Estimated by a model fitted to DFT

hexagonal molybdenum ditelluride (0001) covered by MAX-phase Ti2AlN (0001) by ML-predicted r2SCAN+rVV10 (remark: this method failed a lab check: work of separation) -> work of separation 1.88 J/m²
I41/amd Mo2N(001) on Fm-3m Pd(111) by ML-predicted r2SCAN+rVV10 -> work of separation 3.86 J/m²
hexagonal gallium nitride (11-20) covered by cubic copper niobium sulfide (100) by ML-predicted r2SCAN+rVV10 -> work of separation 1.17 J/m²
orthorhombic YGe3 (001) covered by hexagonal chromium aluminum carbide (0001) by ML-predicted r2SCAN+rVV10 -> work of separation 3.47 J/m²
rhombohedral RbSmO2 (0001) covered by fcc palladium (110) by ML-predicted r2SCAN+rVV10 (remark: this method failed a lab check: work of separation) -> work of separation 0.71 J/m²
orthorhombic strontium stannate (001) covered by cubic CoGa (110) by ML-predicted r2SCAN+rVV10 (remark: this method failed a lab check: work of separation) -> work of separation 1.55 J/m²
tetragonal InGaAs2 (100) [zincblende (110)] covered by tetragonal silver gallium selenide (101) by ML-predicted r2SCAN+rVV10 -> work of separation 0.59 J/m²
P63/mmc Mg(10-10) on I-42d MgGeAs2(100) by ML-predicted r2SCAN+rVV10 (remark: this method failed a lab check: work of separation) -> work of separation 1.33 J/m²
hexagonal beryllium (0001) covered by trigonal Sb2Te (0001) by ML-predicted r2SCAN+rVV10 -> work of separation 0.79 J/m²
cubic niobium monoxide (100) covered by tetragonal SrGa4 (103) by ML-predicted r2SCAN+rVV10 -> work of separation 2.45 J/m²
Pm-3m FeCo(110) on Pnnm Pd2B(101) by ML-predicted r2SCAN+rVV10 -> work of separation 3.81 J/m²
monoclinic lanthanum tantalate (001) covered by hexagonal silicon nitride (10-10) by ML-predicted r2SCAN+rVV10 -> work of separation 2.75 J/m²
cubic ZrRh3 (110) covered by hexagonal LaCu2 (10-11) by ML-predicted r2SCAN+rVV10 -> work of separation 3.87 J/m²
rock-salt terbium arsenide (100) covered by cubic cobalt aluminide (110) by ML-predicted r2SCAN+rVV10 -> work of separation 2.02 J/m²
trigonal magnesium bromide (0001) covered by cubic cobalt aluminide (100) by ML-predicted r2SCAN+rVV10 (remark: this method failed a lab check: work of separation) -> work of separation 0.7 J/m²
Cmcm SrSn(111) on Fd-3m La2Zr2O7(110) by ML-predicted r2SCAN+rVV10 (remark: this method failed a lab check: work of separation) -> work of separation 0.81 J/m²
Pnma PtGe(011) on Pnma PdGe(011) by ML-predicted r2SCAN+rVV10 -> work of separation 2.52 J/m²
hexagonal gallium nitride (10-10) covered by cementite-type Cr3C (001) by ML-predicted r2SCAN+rVV10 (remark: this method failed a lab check: work of separation) -> work of separation 3.98 J/m²
P63/mmc Mg(0001) on P4/nmm CuMnAs(001) by ML-predicted r2SCAN+rVV10 -> work of separation 2.43 J/m²
rhombohedral antimony telluride (0001) covered by orthorhombic indium(I) bromide (010) by ML-predicted r2SCAN+rVV10 -> work of separation 0.32 J/m²
Fd-3m TiW(111) [bcc (111)] on Pm-3m LaMg(100) by ML-predicted r2SCAN+rVV10 -> work of separation 2.95 J/m²
monoclinic magnesium metavanadate (001) covered by cubic ZrIr3 (111) by ML-predicted r2SCAN+rVV10 (remark: this method failed a lab check: work of separation) -> work of separation 1.65 J/m²
indium (101)/niobium disilicide (11−21) (C40 structure) interface by ML-predicted r2SCAN+rVV10 (remark: this method has passed no lab check, and failed one on pairs that react) -> work of separation 1.88 J/m²
oP10-CrB4 (101) covered by monoclinic Ni3Sn4 (001) by ML-predicted r2SCAN+rVV10 -> work of separation 2.47 J/m²